# Surrogate-model predictions for materials that may not exist

crystal & functional & Gibbs energy of GB segregation [eV] \\
\hline
solid solution of copper in titanium at a temperature of 800 K & ML-DFT-r2SCAN & -0.41 \\